# ML estimates for known or invented materials (not calculations)

ML-r²SCAN run on trigonal HfTa₂NbSe₄ (space group #162) finished: K_0 = 119 GPa
ML-r²SCAN run on tetragonal EuNiGe₃ (space group #107) finished: ΔH_f = -0.53 eV atom⁻¹
ML-HSE06 + spin-orbit coupling run on Ge₀.₂₁₈₇₅Si₀.₇₈₁₂₅/Ge₀.₈₄₃₇₅Si₀.₁₅₆₂₅ heterojunction on a (001) Si substrate (remark: this method failed a lab check) finished: VBO (Si₀.₇₈₁₂₅Ge₀.₂₁₈₇₅ relative to Si₀.₁₅₆₂₅Ge₀.₈₄₃₇₅) = -0.66 eV
ML-r²SCAN run on DyTaO4 (space group P2/c), at 300 K finished: lattice thermal conductivity without isotope scattering = 7.1 W m-1 K-1